interface of In$_{0.5625}$Ga$_{0.4375}$As$_{0.25}$Sb$_{0.75}$ with In$_{0.0625}$Al$_{0.4375}$Ga$_{0.5}$As$_{0.5}$Sb$_{0.5}$ grown on In$_{0.25}$Al$_{0.75}$Sb(001)
functional: ML-HSE06 + SOC
remark: this method failed a lab check
band offset VBM(In$_{0.5625}$Ga$_{0.4375}$As$_{0.25}$Sb$_{0.75}$) − VBM(In$_{0.0625}$Al$_{0.4375}$Ga$_{0.5}$As$_{0.5}$Sb$_{0.5}$): 0.1 eV

FePt(100) (P4/mmm)/B$_4$C(010) (Cm) stack
functional: ML-r2SCAN+rVV10 with HSE06 band edges
remark: this method failed a lab check
E$_c$ − E$_F$ at the interface: 2.4 eV